Formula & Space group & Method & Result \\
\hline
RhAuGe2 & P-3m1 & ML-r2SCAN meta-GGA & imaginary permittivity ε″ at 633 nm 18 \\
Mg₂Ba₂KSb₃ & P4̄ & ML-r2SCAN+rVV10 & hole effective mass along [001] 1.0 m₀ \\
Ru₂Pd₇BiTi & P1 & ML-r2SCAN meta-GGA & paramagnetic Curie temperature θp 108 K \\
AuHg₃F₁₂(11̄0) surface & P1̄ & ML-r2SCAN meta-GGA & mean tensile surface stress (τ11 + τ22)/2 0.4 N/m \\